Surrogate-model predictions

Calculations on a Pd₄S(100) [P4̄2₁c]/Rh₂O₃(010) [Pbcn] junction with ML-predicted r2SCAN+rVV10 (remark: this method failed a lab check: work of separation) yield an interfacial work of separation of 2.38 J m-2.
Calculations on Cmcm Pd3S(001) on Fm-3m YB12(110) with ML-predicted r2SCAN+rVV10 yield an interfacial work of separation of 3.05 J m-2.
With ML-predicted r2SCAN+rVV10, we obtain for a ZrTe₂(0001) [P3̄m1]/Li₂S(110) [Fm3̄m] junction (remark: this method failed a lab check: work of separation) an interfacial work of separation of 0.27 J m-2.
With ML-predicted r2SCAN+rVV10, we obtain for a Dy(0001) [P6₃/mmc]/Y₄C₅(010) [Pbam] junction an interfacial work of separation of 2.96 J m-2.